Calculated results with some random noise added

Interstitial Cl diffusion in corundum Al2O3 (-1 charge state) was studied in approximate HSE06 (remark: In r2SCAN a form with the displaced host atom further from the guest, or the host further rearranged, lies up to 0.2 eV below the lowest compact form; The r2SCAN search in 270 sites also met a path whose top is at only about 0.8 eV), where its 3D migration energy barrier E_m equals 1.21 eV.
Within approximate r²SCAN, P migration by the interstitial mechanism in SiO2 in P3221 (α-quartz, charge +1) (remark: The lowest form's or the saddle's largest moves, in the smaller cell and then in HSE06, add up to over 0.8 Å, so HSE06's value is less sure) is found to have a migration barrier along [0 0 1] of 1.1 eV.
Within approximate HSE06, interstitial Zr diffusion in bixbyite Sc2O3 (+4 charge state) is found to have a 3D migration energy barrier E_m of 2.47 eV.
Within approximate HSE06, interstitial Ar diffusion in AlAs (neutral) is found to have a 3D migration energy barrier E_m of 0.97 eV.
Vacancy-assisted diffusion of substitutional Be on In sites in bixbyite In2O3 (-4 charge state) was studied in approximate r²SCAN (remark: The guest and the vacancy have formal charges of one sign, so they may repel, and be kept together only by the definition), where its 3D migration energy barrier E_m equals 1.71 eV.
Ru migration by the interstitial mechanism in MoS2 in P63/mmc (bulk 2H, charge 0) was studied in approximate r²SCAN (remark: At the highest saddle the closed shell isn't the lowest electronic state; If the spin changes on the way, to 2 unpaired electrons, the barrier in r2SCAN could be as low as 0.87 eV; If the spin changes on the way, to 2 unpaired electrons, the barrier in HSE06 could be as low as 0.78 eV), where its energy barrier for migration within the (0 0 1) plane equals 0.97 eV.
Ru migration by the interstitial mechanism in ZnO in P63mc (wurtzite, charge +2) was studied in approximate r²SCAN (remark: At the highest saddle the closed shell isn't the lowest electronic state; If the spin changes on the way, to 4 unpaired electrons, the barrier in r2SCAN in the smaller cell could be as low as 1.13 eV; If the spin changes on the way, to 2 unpaired electrons, the barrier in r2SCAN could be as low as 1.01 eV; If the spin changes on the way, to 2 unpaired electrons, the barrier in HSE06 could be as low as 1.35 eV), where its energy barrier for migration within the (0 0 1) plane equals 1.58 eV.
Interstitial B diffusion in rhombohedral AlLaO3 (+3 charge state) was studied in approximate r²SCAN, where its energy barrier for migration within the (0 0 1) plane equals 1.81 eV.
Within approximate r²SCAN, interstitial He diffusion in β-Ga2O3 (neutral) is found to have a migration barrier along [0 1 0] of 0.37 eV.
Within approximate r²SCAN, interstitial Na diffusion in ordered crystalline ZnGaInO4 (+1 charge state) is found to have a migration barrier along [0 1 0] of 0.46 eV.
Interstitial vanadium diffusion in zircon-type HfSiO4 (+2 charge state, unpaired electrons: 3) was studied in approximate r²SCAN, where its migration barrier along [0 0 1] equals 1.36 eV.
Within approximate r²SCAN, vacancy-assisted diffusion of substitutional Al on Zr sites in tetragonal ZrO2 (-5 charge state) (remark: The guest and the vacancy have formal charges of one sign, so they may repel, and be kept together only by the definition; With this defect the whole of the smaller supercell can distort from the tetragonal structure, and fall in r2SCAN by 0.8 eV; The lowest form's or the saddle's largest moves, in the smaller cell and then in HSE06, add up to over 0.8 Å, so HSE06's value is less sure) is found to have a migration barrier along [0 0 1] of 2.73 eV.
Cl migration by the interstitial mechanism in BN in F-43m (zinc-blende, charge +1) was studied in approximate r²SCAN, where its 3D migration energy barrier E_m equals 3.2 eV.